Estimates, from a fitted model

For each compound: ML-estimated Vickers hardness H_V [HV]; ML-estimated incompressibility [GPa]; ML-estimated mean atomic volume [Å³]
Ag$_{0.2}$Tl$_{1.8}$Se is 61, 23.3, 29.1
Ta$_{0.3}$Mn$_{0.7}$C$_{0.93}$ is 2018, 266, 9.44
BaPdO$_{3}$ is 524, 87, 14.45
CaAg$_{4}$(EuO$_{3}$)$_{2}$ is 438, 96, 15.46
YHfTiNbVC$_{5}$ is 2381, 214, 11.86
LiBrO3 is 261, 30.4, 13.27
B$_{2}$CErPt$_{2}$ is 926, 218, 12.63
Ag$_{2}$Sb is 134, 73, 20.4
Gd$_{3}$Mn$_{7}$ is 444, 68, 18.15
LaNiSi$_{3}$ is 718, 109, 17.35
CsK$_{3}$S$_{2}$ is 52, 19.7, 35.1
Fe$_{6}$Sb$_{5}$ is 511, 84, 17.11
Ir$_{4.6}$Rh$_{1.4}$ is 179, 327, 13.99
Zn$_{12}$As$_{4}$S$_{13}$ is 303, 51, 20.8
Au0.1Pt0.9 is 131, 272, 15.15
BaSmAgS$_{3}$ is 229, 54, 24.8
O$_{7}$SeSrY$_{2}$ is 737, 116, 13.45
antimony(V) bromide is 56, 7.8, 36.6
Sn0.2Tl0.8 is 28.1, 34.6, 28.3
Ti$_{0.42}$Nb$_{0.58}$C is 3289, 278, 10.72
V$_{4}$Co$_{2}$O (space group Fd$\bar{3}$m) is 878, 222, 11.61
Ge3La is 224, 67, 21.6
HfCoAgI is 263, 67, 20.6
SmCoB$_{2}$ is 1345, 158, 12.39